{"formula": "Cu2O6SeTi", "sg": "C2/m, #12", "case": "migration of the Se interstitial, ion charge: 1, path: the easiest", "xc": "ML-HSE06 on a learned potential's paths", "activation barrier for hopping [eV]": 0.72}
{"formula": "monolayer α-In2Se3 (octahedral In down) on TiS2", "xc": "ML-r²SCAN+rVV10", "unrelaxed work of adhesion [J m⁻²]": 0.25}
{"formula": "NaTaO3/BiScO3 interface, coherently strained to (001)-oriented PrScO3", "xc": "an ML model of a dielectric-dependent hybrid+SOC", "remark": "this method failed a lab check", "conduction-band edge of BiScO3 above that of NaTaO3 [eV]": 0.24}
{"formula": "Pd3PtB2", "sg": "Pm", "case": "(010) surface", "xc": "ML-r²SCAN", "E_surf [J m⁻²]": 1.62}
{"formula": "crystalline V3Pt/a-HfO2, interfacial oxygen 2 nm⁻²", "xc": "ML-r²SCAN", "remark": "a learned potential made the glass", "unrelaxed W_sep [J m⁻²]": 3.62}
{"formula": "Pd5SZn", "sg": "P4/mmm, #123", "xc": "ML-r²SCAN", "plasma frequency [eV]": 2.93}
{"formula": "AsBa3BiO3", "sg": "P63/mmc, #194", "case": "O vacancy (V_O)", "xc": "ML-DD-RSH-CAM", "remark": "further charges may be stable", "(+1/0) donor level above the valence band [eV]": 0.77}
{"formula": "CaMn2O8P2", "sg": "R-3, #148", "case": "temperature: 300 K", "xc": "ML-r²SCAN+U", "isotope-pure lattice thermal conductivity (LTC) [W/m·K]": 1.51}
{"formula": "BiOCl monolayer/Ti3C2Cl2 interface", "xc": "ML-r²SCAN+rVV10 with HSE06 band edges", "remark": "this method failed a lab check", "Schottky barrier Φ_n [eV]": -0.02}
{"formula": "N2OPo2", "sg": "P1, #1", "case": "O interstitial (O_i)", "xc": "an ML model of the study of a defect (r²SCAN, against HSE06's band edges)", "remark": "further charges may be stable", "defect formation energy at mid-gap under the most favorable growth conditions [eV]": 1.46}
{"formula": "BaSSeSn", "sg": "P63mc, #186", "xc": "ML-r²SCAN+rVV10", "estimated bandgap energy [eV]": 0.90}
{"formula": "Er4O12Zr3", "sg": "P-1, #2", "case": "(001)-oriented surface, from the bulk band edges", "xc": "ML-r²SCAN", "remark": "4f levels left out", "E_vac − E_VBM [eV]": 7.09}
{"formula": "In0.75Al0.1875Ga0.0625As0.5P0.5/In0.75Ga0.25As0.3125P0.6875 interface, coherently strained to (001)-oriented AlP", "xc": "ML-HSE06+SOC", "remark": "this method failed a lab check", "conduction-band edge of In0.75Ga0.25As0.3125P0.6875 above that of In0.75Al0.1875Ga0.0625As0.5P0.5 [eV]": -0.04}
{"formula": "BaMoO3(110) contact to Ta2O5(110), coincidence cell 3", "xc": "ML-r²SCAN+rVV10 with HSE06 band edges", "remark": "this method failed a lab check", "Schottky barrier Φ_n [eV]": 0.88}
{"formula": "amorphous Ge18Te82", "xc": "ML-r²SCAN with HSE06's shift", "remark": "a learned potential made the glass; this method failed a lab check", "estimated Tauc bandgap E_g [eV]": 0.59}
{"formula": "AuIn2 in contact with O-terminated diamond(001)", "xc": "ML-r²SCAN", "interfacial energy γ [J m⁻²]": -1.65}